monoclinic C<sub>18</sub>H<sub>20</sub> [P2<sub>1</sub>/c], (10-2)-oriented surface by ML-r²SCAN → valence band maximum below the vacuum level 5.06 eV
a-Al<sub>20</sub>Ti<sub>16</sub>Sr<sub>3.1</sub>O<sub>52.4</sub>N<sub>8.5</sub> by ML-r²SCAN with HSE06's shift (remark: a learned potential made the glass; this method failed a lab check) → predicted Tauc gap 3.86 eV
Ta<sub>3</sub>B<sub>4</sub>/AlN(10-10) stack by ML-r²SCAN with HSE06 band edges (remark: this method failed a lab check) → n-SBH 2.59 eV
rhombohedral Ca<sub>2</sub>NCl [R-3m], (10-14)-oriented surface by ML-r²SCAN+rVV10 → E<sub>surf</sub> 0.66 J/m²
β-Ga<sub>0.5</sub>Al<sub>1.5</sub>O<sub>3</sub>/β-Ga<sub>1.75</sub>In<sub>0.25</sub>O<sub>3</sub> heterostructure grown on β-Al<sub>0.5</sub>In<sub>0.25</sub>Ga<sub>1.25</sub>O<sub>3</sub>(010) by an ML model of a dielectric-dependent hybrid + spin-orbit coupling (remark: this method failed a lab check) → barrier height for electrons going from β-Al<sub>1.5</sub>Ga<sub>0.5</sub>O<sub>3</sub> to β-In<sub>0.25</sub>Ga<sub>1.75</sub>O<sub>3</sub> -1.65 eV
tetragonal InYLa<sub>2</sub>C [P4/mmm], (100)-oriented surface by ML-RPBE → E<sub>ads</sub>(O) from RPBE -2.63 eV
tetragonal CuTa<sub>4</sub>B [P4/mcc] by ML-r²SCAN → modulus of rigidity 125 GPa
interface of PbSnO3 with CaTiO3, pseudomorphic on BiAl0.25Sc0.75O3(001) by an ML model of a dielectric-dependent hybrid + spin-orbit coupling (remark: this method failed a lab check) → barrier height for electrons going from PbSnO<sub>3</sub> to CaTiO<sub>3</sub> 0.04 eV
monoclinic TaAlO<sub>4</sub> [P2/c], Na<sub>i</sub> by an ML model of the study of a defect (r²SCAN, against HSE06's band edges, with one trapped carrier's self-interaction removed) (remark: further charges may be stable) → ΔE<sub>f</sub> of the defect at midgap under optimal growth conditions for its formation 2.27 eV
tetragonal Hf<sub>2</sub>Ge(211)/orthorhombic Ba<sub>2</sub>ZnBi<sub>2</sub>(110) contact by ML-r²SCAN+rVV10 with HSE06 band edges (remark: this method failed a lab check) → n-SBH 0.09 eV
triclinic Ga<sub>2</sub>Cd<sub>3</sub>Zn<sub>2</sub>Ca<sub>3</sub>Se<sub>11</sub> [P-1], at a temperature of 300 K by ML-r²SCAN+rVV10 → isotopically pure lattice thermal conductivity 0.81 W m⁻¹ K⁻¹
monoclinic Bi<sub>3</sub>OsLa<sub>4</sub> [P2/c], (10-1)-oriented surface by ML-r²SCAN+rVV10 → electron work function 3.64 eV
1L-MoSSe (S side down) supported on VTe<sub>2</sub> by ML-r²SCAN+rVV10 with HSE06 band edges (remark: this method failed a lab check) → n-SBH 0.53 eV
hexagonal YSeF [P6<sub>3</sub>/mmc], (10-10)-oriented surface by ML-r²SCAN → valence band maximum below the vacuum level 5.93 eV
tetragonal InGeTe<sub>2</sub> [I4/mcm], (310)-oriented surface by ML-r²SCAN+rVV10 → E<sub>surf</sub> 0.24 J/m²
Pu3Pd4 [R-3], (0001) surface by an ML model of the study of adsorption in HSE06 (starting from r²SCAN's structures) → ΔE<sub>ads</sub>(CO) at the HSE06 level -1.15 eV
cubic ZrN(100)/orthorhombic Sc<sub>2</sub>Te<sub>3</sub>(001) contact by ML-r²SCAN+rVV10 with HSE06 band edges (remark: this method failed a lab check) → n-SBH 0.15 eV
Co-B-Si metallic glass (20 at.% B and 6 at.% Si, balance Co) by ML-r²SCAN (remark: a learned potential made the glass) → volumetric mass density 8.10 g/cm³
a-Si<sub>0.6</sub>Zr<sub>0.4</sub>O<sub>2</sub>/AlGaAs<sub>2</sub> insulator-semiconductor interface by ML-r²SCAN with hybrid band edges (remark: a learned potential made the glass; this method failed a lab check) → conduction band offset (CBO, Si<sub>0.6</sub>Zr<sub>0.4</sub>O<sub>2</sub> relative to AlGaAs<sub>2</sub>) 1.80 eV
Mo-Si-B metallic glass (22 at.% Si and 8 at.% B, balance Mo) by ML-r²SCAN (remark: a learned potential made the glass; the modulus is about 15% above a fully relaxed glass's) → elastic modulus 206 GPa
TaNi<sub>3</sub>/Ga<sub>2</sub>AsSb(110) stack by ML-r²SCAN → interface energy E<sub>int</sub> 0.86 J/m²
K2Li2CeO4 [C2/m] by ML-r²SCAN → modulus of rigidity 31.3 GPa
tetragonal Al<sub>2</sub>HfSi [I-4m2] by ML-r²SCAN → bulk modulus B<sub>0</sub> 125 GPa
β-Ga<sub>1.5</sub>In<sub>0.5</sub>O<sub>3</sub>/β-Al<sub>0.25</sub>In<sub>0.25</sub>Ga<sub>1.5</sub>O<sub>3</sub> heterostructure grown on β-Ga<sub>2</sub>O<sub>3</sub>(001) by an ML model of a dielectric-dependent hybrid + spin-orbit coupling (remark: this method failed a lab check) → barrier height for holes going from β-In<sub>0.5</sub>Ga<sub>1.5</sub>O<sub>3</sub> to β-Al<sub>0.25</sub>In<sub>0.25</sub>Ga<sub>1.5</sub>O<sub>3</sub> 0.10 eV
TiCrAs2 [P21/m], neutral As vacancy, As-rich by ML-r²SCAN → E<sub>f</sub> 2.79 eV
TlCdVCl6 [C2/c] by ML-HSE → predicted electronic band gap 2.56 eV
amorphous silicon aluminum boron oxide (Si<sub>0.57</sub>Al<sub>0.24</sub>B<sub>0.19</sub>O<sub>1.785</sub>) by ML-r²SCAN with HSE06's shift (remark: a learned potential made the glass; this method failed a lab check) → predicted Tauc gap 7.06 eV
Co-Nb-Fe-Hf metallic glass (19 at.% Nb, 16 at.% Fe and 14 at.% Hf, balance Co) by ML-r²SCAN (remark: a learned potential made the glass) → volumetric mass density 9.90 g/cm³
orthorhombic ordered Mg<sub>0.4</sub>Cd<sub>0.6</sub>Se [Cmc2<sub>1</sub>] by ML-r²SCAN → static dielectric constant 8.5
a-Ni-Al-Te (19 at.% Al and 6 at.% Te, balance Ni) by ML-r²SCAN (remark: a learned potential made the glass) → energy of formation from the elements -0.19 eV atom⁻¹
film of cubic MgTe<sub>2</sub>(100) on cubic Ge(110) by ML-r²SCAN+rVV10 with HSE06 band edges → barrier height for holes going from MgTe<sub>2</sub> to Ge -0.89 eV
monoclinic AuAgO<sub>2</sub> [C2] by ML-r²SCAN → electron band mass 0.90 m₀